ML estimates for materials that may not exist

Calculations on amorphous Y56S44 oxynitride with 38% N with ML-r²SCAN (remark: a learned potential made the glass) yield a ΔEf of -2.42 eV per atom.

Calculations on amorphous Si0.63Ti0.24Y0.13Ox with ML-r²SCAN (remark: a learned potential made the glass) yield a ΔEf of -3.07 eV per atom.

With ML-r²SCAN, we obtain for amorphous Al0.71La0.2Si0.09Ox (remark: a learned potential made the glass) a ΔEf of -3.25 eV per atom.

Calculations on amorphous Si67Y19Ta8Ti6 oxynitride with 23% N with ML-r²SCAN (remark: a learned potential made the glass) yield a ΔEf of -2.61 eV per atom.

With ML-r2SCAN+D3, we obtain for amorphous Ga0.66Ge0.16Sb0.13Te0.05 (remark: a learned potential made the glass) a ΔEf of -0.26 eV per atom.

With ML-r2SCAN+D3, we obtain for amorphous Te0.44Sb0.26Si0.22Ge0.08 (remark: a learned potential made the glass) a ΔEf of 0.06 eV per atom.

With ML-r2SCAN+D3, we obtain for amorphous S0.64Ge0.3Sb0.06 (remark: a learned potential made the glass) a ΔEf of -0.26 eV per atom.

With ML-r²SCAN, we obtain for amorphous Sc0.53Ta0.37Si0.07Ti0.03Ox (remark: a learned potential made the glass) a ΔEf of -3.21 eV per atom.

Calculations on amorphous silicon tantalum oxynitride (Si0.95Ta0.05O1.575N0.3) with ML-r²SCAN (remark: a learned potential made the glass) yield a ΔEf of -2.54 eV per atom.

With ML-r²SCAN, we obtain for amorphous Ta0.91La0.09Ox (remark: a learned potential made the glass) a ΔEf of -2.89 eV per atom.

With ML-r²SCAN, we obtain for amorphous Ta0.58Y0.28Si0.14Ox (remark: a learned potential made the glass) a ΔEf of -3.15 eV per atom.

Calculations on amorphous Sb32Ga45S23 with ML-r2SCAN+D3 (remark: a learned potential made the glass) yield a ΔEf of -0.28 eV per atom.

Calculations on amorphous Si0.65Al0.28Y0.07Ox with ML-r²SCAN (remark: a learned potential made the glass) yield a ΔEf of -3.02 eV per atom.

Calculations on amorphous silicon yttrium oxynitride (Si0.95Y0.05O1.693N0.188) with ML-r²SCAN (remark: a learned potential made the glass) yield a ΔEf of -2.72 eV per atom.

Calculations on amorphous S94La6 oxide with ML-r²SCAN (remark: a learned potential made the glass) yield a ΔEf of -2.07 eV per atom.

Calculations on amorphous Ti69Y25Si6 oxide with ML-r²SCAN (remark: a learned potential made the glass) yield a ΔEf of -3.04 eV per atom.

With ML-r2SCAN+D3, we obtain for amorphous Te0.66Sb0.24Ga0.1 (remark: a learned potential made the glass) a ΔEf of -0.06 eV per atom.

With ML-r2SCAN+D3, we obtain for amorphous Se0.63Te0.26Sb0.08As0.03 (remark: a learned potential made the glass) a ΔEf of 0.04 eV per atom.

With ML-r²SCAN, we obtain for amorphous As68Y32 oxide (remark: a learned potential made the glass) a ΔEf of -2.44 eV per atom.

With ML-r²SCAN, we obtain for amorphous Mg0.71Si0.25Ti0.04Ox (remark: a learned potential made the glass) a ΔEf of -2.91 eV per atom.

Calculations on amorphous As0.46Te0.45Sb0.09 with ML-r2SCAN+D3 (remark: a learned potential made the glass) yield a ΔEf of 0.11 eV per atom.

With ML-r2SCAN+D3, we obtain for amorphous Te0.54Si0.17Se0.17Sb0.12 (remark: a learned potential made the glass) a ΔEf of -0.06 eV per atom.

Calculations on amorphous Si8Sb13S79 with ML-r2SCAN+D3 (remark: a learned potential made the glass) yield a ΔEf of -0.15 eV per atom.

Calculations on amorphous Al48Y30Si22 oxide with ML-r²SCAN (remark: a learned potential made the glass) yield a ΔEf of -3.30 eV per atom.

With ML-r²SCAN, we obtain for amorphous Si46La39S15 oxide (remark: a learned potential made the glass) a ΔEf of -3.17 eV per atom.

With ML-r²SCAN, we obtain for amorphous Ta0.49Si0.27Al0.24Ox (remark: a learned potential made the glass) a ΔEf of -2.97 eV per atom.

Calculations on amorphous Y51Ge42Sc7 oxynitride with 27% N with ML-r²SCAN (remark: a learned potential made the glass) yield a ΔEf of -2.53 eV per atom.

Calculations on amorphous germanium strontium oxynitride (Ge0.93Sr0.07O1.264N0.444) with ML-r²SCAN (remark: a learned potential made the glass) yield a ΔEf of -1.70 eV per atom.

With ML-r2SCAN+D3, we obtain for amorphous Se0.42S0.3Ge0.19As0.09 (remark: a learned potential made the glass) a ΔEf of -0.13 eV per atom.

With ML-r2SCAN+D3, we obtain for amorphous Ge22Sb6S64Te8 (remark: a learned potential made the glass) a ΔEf of -0.19 eV per atom.

With ML-r²SCAN, we obtain for amorphous Si0.67Mg0.33Ox (remark: a learned potential made the glass) a ΔEf of -2.91 eV per atom.

With ML-r²SCAN, we obtain for amorphous Si94Ta6 oxynitride with 16% N (remark: a learned potential made the glass) a ΔEf of -2.54 eV per atom.